# Estimates from a network trained on simulations for possibly hypothetical materials (not first-principles results)

Within ML-r2SCAN+rVV10 with HSE06 band edges, the cubic TiW(100) [bcc (100)]/SnSe(010) [Cmcm] contact (remark: this method failed a lab check) is found to have a Schottky barrier height for electrons of 0.0 eV.
the fcc Ag(100)/tetragonal SrMoO4(001) contact was studied in ML-r2SCAN+rVV10 with HSE06 band edges (remark: this method failed a lab check), where its Schottky barrier height for electrons equals 0.7 eV.
the cubic V3Sn(111)/cubic Ho2O3(100) contact was studied in ML-r2SCAN+rVV10 with HSE06 band edges (remark: this method failed a lab check; 4f levels left out), where its Schottky barrier height for electrons equals 1.3 eV.
I4/mmm TiAl3(112) on Cmce BaSiN2(010) was studied in ML-r2SCAN+rVV10 with HSE06 band edges (remark: this method failed a lab check), where its Schottky barrier height for electrons equals 3.6 eV.
Within ML-r2SCAN+rVV10 with HSE06 band edges, the L21 Co2FeAl(110)/hexagonal AlN(0001)B contact, lattice match 2 (remark: this method failed a lab check) is found to have a Schottky barrier height for electrons of 2.7 eV.
the monoclinic Ni3Sn4(001)/cubic CaTe(100) contact was studied in ML-r2SCAN+rVV10 with HSE06 band edges (remark: this method failed a lab check), where its Schottky barrier height for electrons equals 0.9 eV.
the hexagonal Zr5Al3C(10-10)/sulvanite-type Cu3VSe4(100) contact was studied in ML-r2SCAN+rVV10 with HSE06 band edges (remark: this method failed a lab check), where its Schottky barrier height for electrons equals 0.6 eV.
the hexagonal Ti(10-10)/hexagonal BN(0001) contact was studied in ML-r2SCAN+rVV10 with HSE06 band edges (remark: this method failed a lab check), where its Schottky barrier height for electrons equals 2.0 eV.
Within ML-r2SCAN+rVV10 with HSE06 band edges, the bcc W(110)/orthorhombic Ca3VN3(010) contact (remark: this method failed a lab check) is found to have a Schottky barrier height for electrons of 0.7 eV.
the rock-salt TbAs(100)/double perovskite Ca3WO6(10-1) contact was studied in ML-r2SCAN+rVV10 with HSE06 band edges (remark: this method failed a lab check; 4f levels left out), where its Schottky barrier height for electrons equals 0.8 eV.
the anti-ThCr2Si2-type Gd2BiO2(103)/trigonal CaMg2N2(0001) contact was studied in ML-r2SCAN+rVV10 with HSE06 band edges (remark: this method failed a lab check; 4f levels left out), where its Schottky barrier height for electrons equals 2.1 eV.
the cubic CoGa(110)/orthorhombic Sb2Se3(101) contact was studied in ML-r2SCAN+rVV10 with HSE06 band edges (remark: this method failed a lab check), where its Schottky barrier height for electrons equals 0.6 eV.
Within ML-r2SCAN+rVV10 with HSE06 band edges, the hcp Tl(0001)/trigonal ThCu2P2(0001) contact (remark: this method failed a lab check) is found to have a Schottky barrier height for electrons of -0.1 eV.
I4/mcm CoSn2(100) on Fm-3m MgSe(100) was studied in ML-r2SCAN+rVV10 with HSE06 band edges (remark: this method failed a lab check), where its Schottky barrier height for electrons equals 1.0 eV.
Within ML-r2SCAN+rVV10 with HSE06 band edges, the cubic ZrMo2(111)/trigonal TiO2(0001) contact (remark: this method failed a lab check) is found to have a Schottky barrier height for electrons of 0.4 eV.
Within ML-r2SCAN+rVV10 with HSE06 band edges, the η′-Cu6Sn5(100)/β-BaO2H2(10-1) contact (remark: this method failed a lab check) is found to have a Schottky barrier height for electrons of 3.0 eV.
I41/amd YSi2(001) on I41/amd HfSiO4(101) was studied in ML-r2SCAN+rVV10 with HSE06 band edges (remark: this method failed a lab check), where its Schottky barrier height for electrons equals 3.5 eV.
Within ML-r2SCAN+rVV10 with HSE06 band edges, R-3c Ti2O3(11-20) on I41/amd HfSiO4(100) (remark: this method failed a lab check) is found to have a Schottky barrier height for electrons of 2.3 eV.
Within ML-r2SCAN+rVV10 with HSE06 band edges, the cubic LaNi2(110)/orthorhombic Ca2SiO4(110) contact (remark: this method failed a lab check) is found to have a Schottky barrier height for electrons of 1.3 eV.
Within ML-r2SCAN+rVV10 with HSE06 band edges, the fcc Pt(100)/β-TeO3(10-11) contact (remark: this method failed a lab check) is found to have a Schottky barrier height for electrons of 0.1 eV.
the orthorhombic W2C(101)/tetragonal SnO2(110) contact was studied in ML-r2SCAN+rVV10 with HSE06 band edges (remark: this method failed a lab check), where its Schottky barrier height for electrons equals -0.3 eV.
Within ML-r2SCAN+rVV10 with HSE06 band edges, the orthorhombic Hf3AlN(001)/rock-salt LiH(100) contact (remark: this method failed a lab check) is found to have a Schottky barrier height for electrons of 0.8 eV.
Fm-3m Pd(111) on Fm-3m CrN(100) was studied in ML-r2SCAN+rVV10 with HSE06 band edges (remark: this method failed a lab check), where its Schottky barrier height for electrons equals 0.5 eV.
Fm-3m HfC(100) on C2/c Nb2O5(100) was studied in ML-r2SCAN+rVV10 with HSE06 band edges (remark: this method failed a lab check), where its Schottky barrier height for electrons equals 0.6 eV.
Pnma Co2Si(100) on Fm-3m Li2O(111) was studied in ML-r2SCAN+rVV10 with HSE06 band edges (remark: this method failed a lab check), where its Schottky barrier height for electrons equals 3.4 eV.
the orthorhombic Pd2B(101)/rock-salt MgO(100) contact was studied in ML-r2SCAN+rVV10 with HSE06 band edges (remark: this method failed a lab check), where its Schottky barrier height for electrons equals 4.1 eV.
Within ML-r2SCAN+rVV10 with HSE06 band edges, the cubic LaZn(111)/trigonal CaMg2Bi2(10-11) contact (remark: this method failed a lab check) is found to have a Schottky barrier height for electrons of 0.4 eV.
Within ML-r2SCAN+rVV10 with HSE06 band edges, I4/mcm Ta5Si3(101) on I41/amd YPO4(100), fit 2 (remark: this method failed a lab check) is found to have a Schottky barrier height for electrons of 2.9 eV.
the α-Ti3AlC2(0001)/monoclinic Ba2Bi2O5(100) contact was studied in ML-r2SCAN+rVV10 with HSE06 band edges (remark: this method failed a lab check), where its Schottky barrier height for electrons equals 0.9 eV.
Within ML-r2SCAN+rVV10 with HSE06 band edges, the tetragonal W5Si3(110)/orthorhombic BaPdS2(110) contact (remark: this method failed a lab check) is found to have a Schottky barrier height for electrons of 0.0 eV.
Within ML-r2SCAN+rVV10 with HSE06 band edges, P63/mmc Zr2InN(0001) on P21/c La2SiO5(10-1) (remark: this method failed a lab check) is found to have a Schottky barrier height for electrons of 1.6 eV.
P63/mmc CrSb(0001) on P-3m1 La2O2S(0001) was studied in ML-r2SCAN+rVV10 with HSE06 band edges (remark: this method failed a lab check), where its Schottky barrier height for electrons equals 0.9 eV.